Approximate values from a learned model for materials that may not exist:

We ran ML-DFT-r2SCAN on Zr9Sc4Ti3Te2N16 (I4/mmm) and found that its volume is 13.1 Å³ per atom.

We ran ML-DFT-r2SCAN on CaCoN2 (#123) and found that its volume is 12.0 Å³ per atom.

When Na4In3FeO8 (#166) is calculated with ML-DFT-r2SCAN, the volume is 11.9 Å³ per atom.

We ran ML-r²SCAN+U on Cr3Fe3P6S16O8 (#194) and found that its volume is 20.1 Å³ per atom.

We ran ML-DFT-r2SCAN on BaMg2As4 (#47) and found that its volume is 25.9 Å³ per atom.

When Ba24RuNb7O40 (#119) is calculated with ML-r²SCAN+U, the volume is 17.7 Å³ per atom.

When BaSrMgTeO6 (P42/nnm) is calculated with ML-r²SCAN+rVV10, the volume is 12.8 Å³ per atom.

We ran ML-r²SCAN+rVV10 on LiTaSe3 (Pmma) and found that its volume is 22.0 Å³ per atom.

When AcLa2Sn4BiS14 (#4) is calculated with ML-DFT-HSE06, the volume is 24.9 Å³ per atom.

When Cd4Ru3S11(RuS3) (#2) is calculated with ML-DFT-r2SCAN, the volume is 19.0 Å³ per atom.

When BaGe4O8 (#12) is calculated with ML-r²SCAN+U, the volume is 14.3 Å³ per atom.

We ran ML-r²SCANh on TlSb31O48 (#1) and found that its volume is 17.2 Å³ per atom.

We ran ML-DFT-r2SCAN on Ba2Zn4GaIn3 (#69) and found that its volume is 25.0 Å³ per atom.

When MgFePd6 (P4/mmm) is calculated with ML-DFT-r2SCAN, the volume is 14.7 Å³ per atom.

When La2Sm3Dy3Pu2Os20 (#156) is calculated with ML-DFT-r2SCAN, the volume is 18.7 Å³ per atom.

When GdOAt (#129) is calculated with ML-DFT-r2SCAN, the volume is 25.5 Å³ per atom.